Within ML-r²SCAN, quasi-harmonic to first order, Ta4FeSi in P4/mcc is found to have a direction-averaged linear expansion coefficient α_L(300 K) computed with the r2SCAN functional of 6.1 ppm/K.
Within ML-r²SCAN+rVV10, Si₂H₂₁C₁₆SN₂ in P1 is found to have an effective mass of electrons of 6.2 m_0.
the (1 0 3) Nb₃SnC surface in Cmcm was studied in ML-GGA-PBEsol, where its γ_surf equals 2.02 J/m^2.
Within ML-r²SCAN with hybrid band edges, an a-SnZrO₃ gate dielectric on GaN (remark: a learned potential made the glass; this method failed a lab check) is found to have a CBO (barrier for electrons) of 0.04 eV.